A fitted model's guesses for real and hypothetical materials.

With ML-r²SCAN, we obtain for a neutral vacancy on the Zn sublattice (V_Zn) in Zn6Sn5 (C2/c) (Zn-rich) a defect formation energy of 0.20 eV.